Estimated by a model fitted to DFT

LiAlGe(110) covered by YB2(10-11); ML-estimated r2SCAN+rVV10 (remark: this method failed a lab check: work of separation); work of separation per unit area 1.82 J m⁻²
Fe4N(100) covered by SrMg(100); ML-estimated r2SCAN+rVV10; work of separation per unit area 2.51 J m⁻²
Pm-3n W(100) on Immm K2PtS2(001); ML-estimated r2SCAN+rVV10 (remark: this method failed a lab check: work of separation); work of separation per unit area 0.79 J m⁻²
RbSmSe2(0001) covered by In(101); ML-estimated r2SCAN+rVV10 (remark: this method failed a lab check: work of separation); work of separation per unit area 0.27 J m⁻²